Crystal & Symmetry & Method & Result \\
\hline
selenium oxydifluoride (SeOF$_2$) & Pca2$_1$ & ML-r2SCAN+rVV10 & 13 component of the elastic stiffness tensor in Voigt notation 9 GPa \\
CoTiHfGe & C2/m & ML-r2SCAN meta-GGA & L* (CIELAB colour) 76.1 \\